Estimates for ideal, clean interfaces

compound & theory & remark & work of separation [J/m²] \\
\hline
Li(110) in contact with polar orthorhombic hafnia-type HfO2(100) & ML-estimated r2SCAN+rVV10 & this method failed a lab check: a work of adhesion's change between two substrates & 1.56 \\
SrPd5(0001) (P6/mmm)/K3Sb(0001) (P63/mmc) junction & ML-estimated r2SCAN+rVV10 & this method failed a lab check: work of separation & 1.35 \\
Au(001) in contact with Ti2N(110) & ML-estimated r2SCAN+rVV10 & this method has passed no lab check, and failed one on pairs that react & 3.56 \\
Ibam Ba2ZnSb2(010) on I222 Ag2BaSnS4(001) & ML-estimated r2SCAN+rVV10 & - & 0.71 \\